Surrogate-model predictions

Within ML-r2SCAN+rVV10, Ce(111) bonded to VB(111) (remark: this method has passed no lab check, and failed one on pairs that react) is found to have a work of interfacial separation per unit area of 3.33 J/m². Within ML-r2SCAN+rVV10, hexagonal Co(10-11) on WC-type ZrTe(11-20) is found to have an interface separation energy of 2.52 J/m². Within ML-r2SCAN+rVV10, tetragonal Ba2Nb5O9(001) on tetragonal Ca4Sb2O(001) (remark: this method failed a lab check: work of separation) is found to have an interface separation energy of 0.89 J/m². Within ML-r2SCAN+rVV10, Cmcm ZrSi2(001) on I4/mmm RbAgO(110) (remark: this method failed a lab check: work of separation) is found to have an interface separation energy of 1.04 J/m². Within ML-r2SCAN+rVV10, cubic FeCo(110) on tetragonal Co2B(101) is found to have an interface separation energy of 4.21 J/m². orthorhombic YGe(111) on tetragonal Ti5Se4(110) was studied in ML-r2SCAN+rVV10, where its interface separation energy equals 1.1 J/m². orthorhombic SrHfO3(001) on tetragonal CuAlS2(101) was studied in ML-r2SCAN+rVV10, where its interface separation energy equals 1.57 J/m². Within ML-r2SCAN+rVV10, cubic ZrIr3(110) on tetragonal Ta3B2(110) is found to have an interface separation energy of 5.81 J/m².